Surrogate-model predictions

Compound & Method & Remark & Result \\
\hline
film of Ru$_5$Si$_3$(010) on Nb$_3$B$_2$(100) & ML-r2SCAN+rVV10 & - & work of interfacial separation 4.7 J/m2 \\
film of CoSi(100) on LiO(10$\bar{1}$2) & ML-r2SCAN+rVV10 & this method failed a lab check: work of separation & work of interfacial separation 3.2 J/m2 \\
Sn(100) on IrO2(101) (rutile structure) & ML-r2SCAN+rVV10 & this method has passed no lab check, and failed one on pairs that react & work of separation (WoS) 2.1 J/m2 \\
Pm-3n V3Si(100) on R-3c IrF3(10-14) & ML-r2SCAN+rVV10 & this method failed a lab check: work of separation & work of interfacial separation 4.7 J/m2 \\
film of Fe$_3$Al(110) on Mo$_5$Si$_3$(110) & ML-r2SCAN+rVV10 & - & work of interfacial separation 4.6 J/m2 \\
film of Pt(111) on NaNO$_3$(10$\bar{1}$1) & ML-r2SCAN+rVV10 & this method failed a lab check: work of separation & work of interfacial separation 0.5 J/m2 \\
film of Ni(111) on Mo$_3$Si(110) & ML-r2SCAN+rVV10 & - & work of interfacial separation 4.2 J/m2 \\
film of Ca(110) on CdP$_2$(100) & ML-r2SCAN+rVV10 & this method failed a lab check: work of separation & work of interfacial separation 1.7 J/m2 \\
film of CuTe(001) on PrOBr(001) & ML-r2SCAN+rVV10 & this method failed a lab check: work of separation & work of interfacial separation 0.3 J/m2 \\
film of NbRu(110) on RbHoS$_2$(10$\bar{1}$1) & ML-r2SCAN+rVV10 & this method failed a lab check: work of separation & work of interfacial separation 1.3 J/m2 \\
P63/mmc Co(10-11) on Pnma SrZnO2(001) & ML-r2SCAN+rVV10 & this method failed a lab check: work of separation & work of interfacial separation 1.8 J/m2 \\
film of fcc Co(100) on Ge$_2$Sb$_2$Te$_5$(0001) & ML-r2SCAN+rVV10 & this method failed a lab check: work of separation & work of interfacial separation 1.7 J/m2 \\
film of ZrTe$_3$(001) on LaRh$_2$(100) & ML-r2SCAN+rVV10 & - & work of interfacial separation 1.8 J/m2 \\
film of Ir(110) on Ru$_7$B$_3$(11$\bar{2}$0) & ML-r2SCAN+rVV10 & - & work of interfacial separation 5.6 J/m2 \\
film of NiSi(011) on ZrNi$_3$(10$\bar{1}$0) & ML-r2SCAN+rVV10 & - & work of interfacial separation 4 J/m2 \\
film of cubic CsPbBr$_3$(110) on AlGaAs$_2$(112) [zincblende (110)] & ML-r2SCAN+rVV10 & - & work of interfacial separation 0.6 J/m2 \\
P-3m1 ZrTe2(0001) on Fm-3m Al(110) & ML-r2SCAN+rVV10 & - & work of interfacial separation 0.6 J/m2 \\
Cmcm HfTe5(021) on P42/nmc Nb4O5(100) & ML-r2SCAN+rVV10 & - & work of interfacial separation 1.8 J/m2 \\
Pm-3m CsAu(110) on P2/c ScTaO4(110) & ML-r2SCAN+rVV10 & - & work of interfacial separation 0.6 J/m2 \\
film of YH$_2$(110) on SrTl(111) & ML-r2SCAN+rVV10 & - & work of interfacial separation 1.5 J/m2 \\
film of Ni$_3$Se$_2$(01$\bar{1}$2) on Cu(110) & ML-r2SCAN+rVV10 & - & work of interfacial separation 1.4 J/m2 \\
film of BaMgF$_4$(010) on orthorhombic SrZrO$_3$(001) & ML-r2SCAN+rVV10 & - & work of interfacial separation 1 J/m2 \\
Re(0001)/B-terminated ReB$_2$(0001) stack & ML-r2SCAN+rVV10 & this method has passed no lab check, and failed one on pairs that react & work of separation (WoS) 4.9 J/m2 \\
Immm Na2PtO2(011) on P2/c ScNbO4(010) & ML-r2SCAN+rVV10 & - & work of interfacial separation 1 J/m2 \\
film of SrNb$_4$O$_6$(001) on ThNi$_2$(0001) & ML-r2SCAN+rVV10 & - & work of interfacial separation 1.7 J/m2 \\
P63/mmc Ti2GaN(0001) on Fm-3m Yb(110) & ML-r2SCAN+rVV10 & - & work of interfacial separation 2.1 J/m2 \\
Pm-3m YB6(111) on Cm ScAl3N4(010) [wurtzite (11-20)] & ML-r2SCAN+rVV10 & this method failed a lab check: work of separation & work of interfacial separation 2.1 J/m2 \\
film of LaRu$_2$(111) on YPtSb(110) & ML-r2SCAN+rVV10 & this method failed a lab check: work of separation & work of interfacial separation 2.1 J/m2 \\
film of Sc$_2$C(0001) on Sn(100) & ML-r2SCAN+rVV10 & - & work of interfacial separation 2.9 J/m2 \\
P21/c As2S3(010) on Pnma Sr3GeO(100) & ML-r2SCAN+rVV10 & - & work of interfacial separation 1.3 J/m2 \\
film of BaMoO$_3$(100) on La$_2$O$_2$Te(102) & ML-r2SCAN+rVV10 & this method failed a lab check: work of separation & work of interfacial separation 1.7 J/m2 \\
I41md NbAs(103) on Fm-3m NiO(100) & ML-r2SCAN+rVV10 & this method failed a lab check: work of separation & work of interfacial separation 1.1 J/m2 \\